These calculated values have been blurred a little, so none is exact

## monoclinic HfO2 (space group P2_1/c), niobium–vacancy defect pair (NbHf–VO)
approximate HSE06 results
binding energy (neutral pair from neutral constituents, positive means attraction): 0.61 eV

## quartz (SiO2) (space group P3_221), boron–magnesium defect pair (BSi–MgSi)
approximate HSE06 results
remark: the host may rearrange around Mg_Si(0)
binding energy (neutral pair from neutral constituents, positive means attraction): 2.73 eV

## Si, nitrogen–oxygen defect pair (N_Si–O_i)
approximate HSE06 results
binding energy (neutral pair from neutral constituents, positive means attraction): 1.48 eV

## wurtzite AlN (space group P63mc), Ca on Al's site next to Li on Al's site
approximate HSE06 results
binding energy (Ca_Al⁻ + Li_Al⁻ -> (Ca_Al–Li_Al)²⁻, positive means attraction): -0.18 eV

## α-Al2O3 (space group R-3c), lanthanum–copper defect pair (La_Al–Cu_i)
approximate HSE06 results
binding energy (La_Al⁰ + Cu_i⁺ -> (La_Al–Cu_i)⁺, positive means attraction): -0.17 eV

## GaN, scandium–vacancy defect pair (ScGa–VGa)
approximate HSE06 results
remark: Sc_Ga–v_Ga can rearrange into a lower defect
binding energy (Sc_Ga⁰ + V_Ga⁺ -> (Sc_Ga–V_Ga)⁺, positive means attraction): 0.02 eV

## 4H-SiC, carbon–phosphorus defect pair (CSi–PSi)
approximate HSE06 results
binding energy (C_Si⁰ + P_Si⁺ + 2 e⁻ -> (C_Si–P_Si)⁻, positive means attraction): 0.21 eV

## β-Si3N4, germanium–phosphorus defect pair (GeSi–PSi)
approximate HSE06 results
remark: Ge_Si–P_Si(-3) has rearranged away from the named sites; some electrons of Ge_Si–P_Si(-3) may be the host's own
binding energy (Ge_Si²⁻ + P_Si⁻ -> (Ge_Si–P_Si)³⁻, positive means attraction): -0.66 eV